Machine-learning estimates, not calculations

1. ferroelectric orthorhombic hafnium oxide, (Se_{O}–Al_{Hf}) defect complex: ML-HSE pairing energy (neutral defects, positive if bound) 2.05 eV